Approximate values: calculated results with some random noise added.

For Au migration by the vacancy mechanism in TaN (P-6m2, WC-type, on Ta's site, paired with a vacancy of Ta), the highest saddle-point energy for solute jumps at the approximate DFT (r2SCAN) level of theory is about 2.22 eV.
Here the highest saddle-point energy for solute jumps for diffusion of the N_O-V_O complex in gallia (C2/m, β-phase, q = -1) is given by approximate DFT (r2SCAN) as 3.63 eV.
Within approximate hybrid DFT (HSE06), the highest saddle-point energy for solute jumps for N migration by the vacancy mechanism in HfSiO4 (I41/amd, zircon-type, on O's site, paired with a vacancy of O, charge -1) (remark: At the highest saddle the closed shell isn't the lowest electronic state) comes to about 4.4 eV.
Approximate DFT (r2SCAN) | diffusion of the F_O-V_O complex in zirconium oxide (P21/c, monoclinic, q = +1) | highest saddle-point energy for solute jumps | 1.32 eV
Our approximate DFT (r2SCAN) estimate of the highest saddle-point energy for solute jumps for diffusion of the Zr_Y-V_Y complex in yttrium oxide fluoride (R-3m, rhombohedral, q = -2) (remark: In r2SCAN the search met a form with two or more host atoms on other elements' sites, 3.0 eV under the path's top) is 3.1 eV.
For diffusion of the S_N-V_N complex in trisilicon tetranitride (P63/m, β-phase, q = +2), the highest saddle-point energy for solute jumps expected from approximate hybrid DFT (HSE06) is about 4.9 eV.
